# ML estimates for known or invented materials (not calculations)

[ML-r²SCAN+rVV10] CuAu(101)/quartz-type SiO2(0001) interface (remark: this method failed a lab check): reversible work per unit area to separate the interface into two free surfaces = 0.33 J/m^2
[ML-r²SCAN+rVV10] AgMg(110) on MoSi-ended Mo5Si3(110) (W5Si3 structure) (remark: this method failed a lab check): reversible work per unit area to separate the interface into two free surfaces = 2.59 J/m^2
[ML-r²SCAN+rVV10] Nb(110)/YPO4(100) interface (remark: this method failed a lab check): reversible work per unit area to separate the interface into two free surfaces = 1.08 J/m^2
[ML-r²SCAN+rVV10] CuZn(110) on MoC(10−10) (tungsten carbide structure) (remark: this method failed a lab check): reversible work per unit area to separate the interface into two free surfaces = 3.27 J/m^2
[ML-r²SCAN+rVV10] W(110)/MgGa2O4(001) interface (remark: this method failed a lab check): reversible work per unit area to separate the interface into two free surfaces = 1.31 J/m^2
[ML-r²SCAN+rVV10] Al(001)/SrHfO3(001) interface (remark: this method failed a lab check): reversible work per unit area to separate the interface into two free surfaces = 1.39 J/m^2
[ML-r²SCAN+rVV10] Al(111)/TiC(001) interface (remark: this method failed a lab check): reversible work per unit area to separate the interface into two free surfaces = 2.14 J/m^2
[ML-r²SCAN+rVV10] Nb(110)/BaSO4(001) interface (remark: this method failed a lab check): reversible work per unit area to separate the interface into two free surfaces = 0.63 J/m^2
[ML-r²SCAN+rVV10] RuAl(110)/HfSiO4(100) interface (remark: this method failed a lab check): reversible work per unit area to separate the interface into two free surfaces = 1.08 J/m^2
[ML-r²SCAN+rVV10] Ni(001)/Ti-terminated TiB2(0001) interface (remark: this method failed a lab check): reversible work per unit area to separate the interface into two free surfaces = 5.72 J/m^2
[ML-r²SCAN+rVV10] Ni(001)/C49-type TiSi2(111) interface (remark: this method failed a lab check): reversible work per unit area to separate the interface into two free surfaces = 4.26 J/m^2
[ML-r²SCAN+rVV10] Sb(0001)/W2C(111) interface (remark: this method failed a lab check): reversible work per unit area to separate the interface into two free surfaces = 1.92 J/m^2
[ML-r²SCAN+rVV10] Zn(0001)/TaB(101) interface (remark: this method failed a lab check): reversible work per unit area to separate the interface into two free surfaces = 2.67 J/m^2
[ML-r²SCAN+rVV10] Al(001)/Ti-terminated PbTiO3(100) interface (remark: this method failed a lab check): reversible work per unit area to separate the interface into two free surfaces = 1.34 J/m^2
[ML-r²SCAN+rVV10] Zn(0001) on Ti5Si3(10−10) (Mn5Si3 structure) (remark: this method failed a lab check): reversible work per unit area to separate the interface into two free surfaces = 2.32 J/m^2
[ML-r²SCAN+rVV10] Ni(001) on KMgF3(110) (cubic perovskite structure) (remark: this method failed a lab check): reversible work per unit area to separate the interface into two free surfaces = 0.73 J/m^2
[ML-r²SCAN+rVV10] Mg(0001) on Ni2Si(100) (Co2Si structure) (remark: this method failed a lab check): reversible work per unit area to separate the interface into two free surfaces = 2.51 J/m^2
[ML-r²SCAN+rVV10] Pt(001) on TaB(101) (CrB structure) (remark: this method failed a lab check): reversible work per unit area to separate the interface into two free surfaces = 5.03 J/m^2
[ML-r²SCAN+rVV10] Rh(001)/InTaO4(010) interface (remark: this method failed a lab check): reversible work per unit area to separate the interface into two free surfaces = 1.73 J/m^2
[ML-r²SCAN+rVV10] Nb(110) on TaN-ended TaN(0001) (ε-TaN structure) (remark: this method failed a lab check): reversible work per unit area to separate the interface into two free surfaces = 4.47 J/m^2
[ML-r²SCAN+rVV10] Bi(0001)/PdSi(111) interface (remark: this method failed a lab check): reversible work per unit area to separate the interface into two free surfaces = 0.98 J/m^2
[ML-r²SCAN+rVV10] Mo(110) on Mo2N(001) (anti-anatase structure) (remark: this method failed a lab check): reversible work per unit area to separate the interface into two free surfaces = 4.41 J/m^2
[ML-r²SCAN+rVV10] Ag(001)/Li2O(110) interface (remark: this method failed a lab check): reversible work per unit area to separate the interface into two free surfaces = 0.82 J/m^2
[ML-r²SCAN+rVV10] Pd(001)/TaSi2(0001) interface (remark: this method failed a lab check): reversible work per unit area to separate the interface into two free surfaces = 4.97 J/m^2
[ML-r²SCAN+rVV10] Co(0001)/Ta-terminated Ta2N(10−11) interface (remark: this method failed a lab check): reversible work per unit area to separate the interface into two free surfaces = 4.69 J/m^2
[ML-r²SCAN+rVV10] CuZn(110)/Mo2C(111) interface (remark: this method failed a lab check): reversible work per unit area to separate the interface into two free surfaces = 2.93 J/m^2
[ML-r²SCAN+rVV10] Sn(100)/BaWO4(001) interface (remark: this method failed a lab check): reversible work per unit area to separate the interface into two free surfaces = 0.35 J/m^2
[ML-r²SCAN+rVV10] Ag(111)/TaC(001) interface (remark: this method failed a lab check): reversible work per unit area to separate the interface into two free surfaces = 1.69 J/m^2
[ML-r²SCAN+rVV10] Ga(010)/PbWO4(001) interface (remark: this method failed a lab check): reversible work per unit area to separate the interface into two free surfaces = 0.54 J/m^2
[ML-r²SCAN+rVV10] Cr(110)/BeO(10−10) interface (remark: this method failed a lab check): reversible work per unit area to separate the interface into two free surfaces = 1.05 J/m^2
[ML-r²SCAN+rVV10] Pb(111)/O-terminated PdCoO2(0001) interface (remark: this method failed a lab check): reversible work per unit area to separate the interface into two free surfaces = 2.10 J/m^2
[ML-r²SCAN+rVV10] Pb(001) on Hf-ended SrHfO3(101) (orthorhombic perovskite structure) (remark: this method failed a lab check): reversible work per unit area to separate the interface into two free surfaces = 0.58 J/m^2